Estimated by a model fitted to DFT

Crystal & Theory & Remark & Result \\
\hline
La(001) coating on TaN-terminated Ta2N(11−21) & surrogate r2SCAN+rVV10 & this method has passed no lab check, and failed one on pairs that react & work of separation (WoS) 2.5 J/m² \\
SrMg2Sb2(0001) grown on LuN(100) & surrogate r2SCAN+rVV10 & - & work of interfacial separation 0.9 J/m² \\
NdCd(110) grown on SrPd5(0001) & surrogate r2SCAN+rVV10 & - & work of interfacial separation 3.6 J/m² \\
P4/mmm CuAu(110) on P4/nmm AgLaOS(001) & surrogate r2SCAN+rVV10 & this method failed a lab check: work of separation & work of interfacial separation 1.7 J/m² \\
LaSn3(100) grown on Al(111) & surrogate r2SCAN+rVV10 & - & work of interfacial separation 1.5 J/m² \\
Ti3O(10-10) grown on rhombohedral Al2O3(01-12) & surrogate r2SCAN+rVV10 & this method failed a lab check: work of separation & work of interfacial separation 2.7 J/m² \\
Zr5Te6(10-10) grown on TaO2(110) & surrogate r2SCAN+rVV10 & - & work of interfacial separation 1.7 J/m² \\
CoSn(20-21) grown on Mo3Te4(10-11) & surrogate r2SCAN+rVV10 & - & work of interfacial separation 1.1 J/m² \\
RuTe2(100) grown on BaHBr(001) & surrogate r2SCAN+rVV10 & - & work of interfacial separation 0.5 J/m² \\
Co(0001) coating on HfSi(210) & surrogate r2SCAN+rVV10 & this method has passed no lab check, and failed one on pairs that react & work of separation (WoS) 3.8 J/m² \\
Al(111) grown on IrF3(10-14) & surrogate r2SCAN+rVV10 & this method failed a lab check: work of separation & work of interfacial separation 3.7 J/m² \\
TiRe(110) grown on LaMg2(111) & surrogate r2SCAN+rVV10 & - & work of interfacial separation 2.9 J/m² \\
Pm-3m LaPd3(111) on F-43m BN(111)B & surrogate r2SCAN+rVV10 & this method failed a lab check: work of separation & work of interfacial separation 2.9 J/m² \\
Au2O3(110) grown on LaFeO3(110) & surrogate r2SCAN+rVV10 & - & work of interfacial separation 1.6 J/m² \\
Pnnm PtGe2(101) on P6/mmm TaB2(10-12) & surrogate r2SCAN+rVV10 & - & work of interfacial separation 3.1 J/m² \\
TaSb2(10-1) grown on ThN(100) & surrogate r2SCAN+rVV10 & - & work of interfacial separation 1.7 J/m² \\
Ca3Ti2O7(100) grown on Ar(100) & surrogate r2SCAN+rVV10 & - & work of interfacial separation 0.2 J/m² \\
P-3m1 Ge2As2Te5(0001) on R-3c Al2O3(0001) & surrogate r2SCAN+rVV10 & - & work of interfacial separation 0.5 J/m² \\
SiO2(101) (P41212) grown on CaBr2(110) & surrogate r2SCAN+rVV10 & - & work of interfacial separation 1.7 J/m² \\
Co2MnGe(110) grown on NiS(11-20) & surrogate r2SCAN+rVV10 & - & work of interfacial separation 2.3 J/m² \\
TaNi3(001) grown on CoSn(20-21) & surrogate r2SCAN+rVV10 & - & work of interfacial separation 3.4 J/m² \\
TaN(10-10) (P-6m2) grown on cubic ZnS(100) & surrogate r2SCAN+rVV10 & this method failed a lab check: work of separation & work of interfacial separation 0.6 J/m² \\
Pna21 MgGeN2(010) on F-43m BeTe(110) & surrogate r2SCAN+rVV10 & - & work of interfacial separation 1 J/m² \\
1T'-MoTe2(001) grown on Cs2PbCl6(111) & surrogate r2SCAN+rVV10 & this method failed a lab check: work of separation & work of interfacial separation 0.2 J/m² \\